Estimates for ideal, clean interfaces

ZrN (100)/TaAs (103) junction; ML-estimated r2SCAN+rVV10; ideal work of separation: 1.72 J/m2
RbCl (100)/La2SiO5 (010) junction; ML-estimated r2SCAN+rVV10; ideal work of separation: 0.49 J/m2
TaSb2 (20-1)/SrMg2Sb2 (10-11) junction; ML-estimated r2SCAN+rVV10 (remark: this method failed a lab check: work of separation); ideal work of separation: 0.7 J/m2
Pnma SrCaSi(001) on Pbcn BiVO4(010); ML-estimated r2SCAN+rVV10; ideal work of separation: 1.39 J/m2
AlTi4N3 (0001)/NaRhO2 (10-14) junction; ML-estimated r2SCAN+rVV10 (remark: this method failed a lab check: work of separation); ideal work of separation: 4.14 J/m2
Ti2GaN (0001)/Lu (10-10) junction; ML-estimated r2SCAN+rVV10; ideal work of separation: 3.4 J/m2
Fm-3m TiN(100) on Cmc21 Ag2GeS3(110); ML-estimated r2SCAN+rVV10 (remark: this method failed a lab check: work of separation); ideal work of separation: 1.18 J/m2
V3B4 (001)/HoRh (100) junction; ML-estimated r2SCAN+rVV10; ideal work of separation: 4.64 J/m2
Hf2Si (001)/ZrC (100) junction; ML-estimated r2SCAN+rVV10; ideal work of separation: 3.65 J/m2
PtSi (011)/cubic GeTe (111) junction; ML-estimated r2SCAN+rVV10 (remark: this method failed a lab check: work of separation); ideal work of separation: 0.93 J/m2
ThO2 (110)/ilmenite-type CaSnO3 (10-14) junction; ML-estimated r2SCAN+rVV10; ideal work of separation: 1.62 J/m2
hexagonal Si3N4 (10-10)/CaCd2As2 (0001) junction; ML-estimated r2SCAN+rVV10; ideal work of separation: 1.54 J/m2
zinc-blende BN (111)B/BaAgP (0001) junction; ML-estimated r2SCAN+rVV10; ideal work of separation: 1.38 J/m2
Ir (001) coating on YB-terminated YB2 (11−21); ML-estimated r2SCAN+rVV10 (remark: this method has passed no lab check, and failed one on pairs that react); ideal work of separation: 5.07 J/m2
I4/mmm Sr4P2O(110) on C2/c PrNbO4(22-1); ML-estimated r2SCAN+rVV10; ideal work of separation: 0.72 J/m2
Bi (0001)/ZrB2 (10-11) junction; ML-estimated r2SCAN+rVV10; ideal work of separation: 1.05 J/m2